Output of a DFT surrogate for known or invented materials

Q: What does ML-r²SCAN+rVV10 give for BaSe (No. 87)?
A: The hole effective mass is 0.8 m₀.

Task: estimate the ML-r²SCAN result for Ca2ThSi8O20 (No. 97).
Answer: hole effective mass 7 m₀

Q: What does ML-r²SCAN+rVV10 give for Ta4Si9H5ClO17 (No. 119)?
A: The hole effective mass is 4 m₀.

Q: What does ML-r²SCAN+rVV10 give for As7Cl3 (No. 147)?
A: The hole effective mass is 0.7 m₀.

Task: estimate the ML-r²SCAN+rVV10 result for CsHg2AlS4 (No. 23).
Answer: hole effective mass 1.6 m₀

Task: estimate the ML-r²SCAN+rVV10 result for C7F16AgP3O4 (No. 2).
Answer: hole effective mass 14 m₀

Task: estimate the ML-r²SCAN+rVV10 result for PuS2Cl2 (No. 12).
Answer: hole effective mass 7 m₀

Q: What does ML-r²SCAN give for FeB2Pb2O6 (No. 12)?
A: The hole effective mass is 15 m₀.

Task: estimate the ML-r²SCAN+rVV10 result for Ba14Bi15Sb3S41 (No. 12).
Answer: hole effective mass 1.6 m₀

Task: estimate the ML-r²SCAN result for Rb3CuF6 (No. 87).
Answer: hole effective mass 27 m₀

Q: What does ML-r²SCAN+rVV10 give for Cd3Zn2Se4S (No. 44)?
A: The hole effective mass is 0.7 m₀.

Q: What does ML-r²SCAN+U give for Cs2NiGeO4 (No. 29)?
A: The hole effective mass is 17 m₀.

Q: What does ML-r²SCAN+U give for CuZn2MnF8 (No. 82)?
A: The hole effective mass is 9 m₀.

Task: estimate the ML-r²SCAN+rVV10, without spin-orbit coupling, averaged at 300 K, over all directions result for TlCr3S5 (C2/m).
Answer: ⟨m_h*⟩ 1.7 m₀

Task: estimate the ML-r²SCAN+rVV10 result for Rb2PdAs2 (No. 63).
Answer: hole effective mass 1.0 m₀

Q: What does ML-r²SCAN+U give for SrNaNiF6 (No. 81)?
A: The hole effective mass is 11 m₀.